Q: What does ML-r2SCAN give for ordered Mg0.5Zn0.5InF3 in #225?
A: The conduction-band effective mass is 0.44 m0.

Q: What does ML-r2SCAN give for Ag8 Cl12 F2 Mo1 in #148?
A: The incompressibility is 30.3 GPa.